Q: What does ML-r2SCAN + spin-orbit coupling give for N9H14O5 (space group P21)?
A: The spin-splitting energy ΔE (VB) is 0.01 meV.

Q: What does ML-r²SCAN give for diberyllium boride (Be2B) (space group Fm-3m)?
A: The F_vib including zero-point energy at 50 K is 100.0 meV/atom.

Task: estimate the ML-r2SCAN+rVV10 and PBEsol+U result for Hg4MnTe5 (space group I-4).
Answer: largest squared thickness coupling factor 0.11 %

Q: What does ML-r²SCAN give for Sc4AgSe3 (space group Cmmm)?
A: The volume per atom is 20.8 Å3/atom.